Learned estimates of DFT results for materials that may not exist (not simulated directly).

Task: estimate the ML-r²SCAN result for Ce3Gd18Ta6O37 in P-31m, no. 162.
Answer: specific heat capacity at constant volume c_V (T = 298 K) 0.271 J g⁻¹ K⁻¹

Task: estimate the ML-r²SCAN result for Yb4Ti5Sn2Ge5 in R3m.
Answer: elastic stiffness C13 37 GPa

Q: What does ML-r²SCAN+U give for Lu2NiTiO6 in P21/c?
A: The maximum atomic magnetic moment μ_max is 1.69 Bohr magnetons.

Q: What does ML-r²SCAN + SOC give for FrCsKTlBr6 in Cm, no. 8?
A: The valence-band spin-splitting coefficient α is 0.1114 eV Å.